Ca4SSb2 (space group I-42d) by ML-r²SCAN+rVV10 => hydrostatic bulk modulus 43 GPa
CrO6Sc2 (space group P321) by ML-r²SCAN => hydrostatic bulk modulus 163 GPa
SrCaPt2Ga4 (space group Amm2) by ML-r²SCAN => hydrostatic bulk modulus 62 GPa
CMn4OP2 (space group P-3m1) by ML-r²SCAN => hydrostatic bulk modulus 114 GPa
S2Y9 (space group Cmc2_1) by ML-r²SCAN => hydrostatic bulk modulus 50 GPa
Bi2Mg8Rh (space group C2/m) by ML-r²SCAN => hydrostatic bulk modulus 43 GPa
MnFe5Rh2 (space group Pn-3m) by ML-r²SCAN => hydrostatic bulk modulus 176 GPa
F6Hg2Zn (space group P-3m1) by ML-r²SCAN => hydrostatic bulk modulus 88 GPa
Ba4Bi3CuO12 (space group Im-3m) by ML-r²SCAN => hydrostatic bulk modulus 120 GPa
AuHgMnSe4Sn (space group I-4) by ML-r²SCAN+rVV10 => hydrostatic bulk modulus 44 GPa
AuSc4Zn3 (space group P4/mmm) by ML-r²SCAN => hydrostatic bulk modulus 90 GPa
Ag10B18Pd2W3 (space group P6_3/m) by ML-r²SCAN => hydrostatic bulk modulus 169 GPa